Estimates for ideal, clean interfaces

Within surrogate r2SCAN+rVV10, Pm-3m ZrRu(110) on Cmcm Ta3N5(001) (remark: this method failed a lab check: work of separation) is found to have a work of interfacial separation of 3.22 J m-2. Within surrogate r2SCAN+rVV10, Pnma NiSi(001) on Pm-3m YZn(100) is found to have a work of interfacial separation of 3.82 J m-2. Pm-3n Nb3Pt(111) on I4/mcm Cr5B3(112) was studied in surrogate r2SCAN+rVV10, where its work of interfacial separation equals 5.17 J m-2. PrPt<sub>2</sub> (110)/YB<sub>12</sub> (110) was studied in surrogate r2SCAN+rVV10, where its work of interfacial separation equals 3.96 J m-2. Within surrogate r2SCAN+rVV10, Fe<sub>3</sub>Si (110)/BiFeO<sub>3</sub> (11-20) (remark: this method failed a lab check: work of separation) is found to have a work of interfacial separation of 2.09 J m-2. Within surrogate r2SCAN+rVV10, HoRh (111)/LaRu<sub>2</sub> (111) is found to have a work of interfacial separation of 3.12 J m-2. Bi<sub>2</sub>Te<sub>3</sub> (0001)/TlAlF<sub>4</sub> (001) was studied in surrogate r2SCAN+rVV10, where its work of interfacial separation equals 0.2 J m-2. CrO<sub>2</sub> (101)/PrBr<sub>3</sub> (10-10) was studied in surrogate r2SCAN+rVV10 (remark: this method failed a lab check: work of separation), where its work of interfacial separation equals 0.64 J m-2.